Properties predicted by machine learning for known or invented materials.

Calculations on the 3C-SiC (001)–Mg3La interface with ML-r2SCAN with HSE06 band edges (remark: this method failed a lab check) yield an electron barrier of 0.32 eV.
Calculations on Y2VS5 in C2/c with ML-HSE06 yield a shear modulus of 27.9 GPa.
Calculations on LiAl2SbTe2 in I-4m2, #119 with ML-r2SCAN+rVV10 yield a bulk modulus of 39.3 GPa.
Calculations on a H interstitial defect (H_i) in potassium hexabromoselenate (K2SeBr6) in P4/mnc, #128 with ML-r2SCAN+rVV10 with HSE06 band edges (remark: further charges may be stable) yield a transition level above valence band (+1/0) of 1.48 eV.
Calculations on Ba7Sn(BO3)6 in R-3, #148 with ML-r²SCAN yield a static dielectric constant of 11.4.
Calculations on a neutral Er-site vacancy (V_Er) in Sr2Ca3ErSn4Pd9 in P4/mmm, #123 (Er-rich) with ML-r²SCAN yield a formation energy of 3.18 eV.
With ML-r²SCAN, we obtain for MnNCoSi in F-43m, #216 (remark: without LO-TO splitting) a highest zone-center phonon of 621 cm⁻¹.
Calculations on 1L MoS2 with an a-Be0.6Ti0.4O1.4 overlayer with ML-r2SCAN with hybrid band edges (remark: a learned potential made the glass; this method failed a lab check) yield an electron barrier of 1.32 eV.
With ML-r2SCAN+rVV10, we obtain for 1L ZrNCl supported on PdTe2 a unrelaxed work of separation of 0.20 J/m².
With ML-r2SCAN+rVV10 with HSE06 band edges, we obtain for the Mg-terminated KMgF3 (001)–Pd (111) interface an electron barrier of 5.28 eV.
Calculations on amorphous Ga0.6Zr0.4O1.24N0.31 on monolayer MoS2 with ML-r2SCAN with hybrid band edges (remark: a learned potential made the glass; this method failed a lab check) yield an electron barrier of 1.31 eV.
With ML-r2SCAN, quasi-harmonic to first order, we obtain for Y4IrAg3 in P4/mmm a mean linear thermal expansion at 300 K by r2SCAN of 12.7 10⁻⁶/K.
Calculations on the Si/Ge0.625Si0.375 interface, coherently strained to (001)-oriented HgSe with ML-HSE06+SOC (remark: this method failed a lab check) yield an electron barrier from the first layer into the second of 0.33 eV.
With ML-r2SCAN with HSE06 band edges, we obtain for N on S's site in Be15TiS16 in I-43m (remark: further charges may be stable) a transition level above valence band (0/-1) of 0.59 eV.
Calculations on Ti4Al3Zn4In4Sn in C2221, #20 with ML-r²SCAN yield an estimated band gap of 0.00 eV.
Calculations on the baddeleyite-type ZrO2 (001)–Cu (111) interface with ML-r2SCAN+rVV10 (remark: this method failed a lab check) yield a work of separation of 1.07 J/m².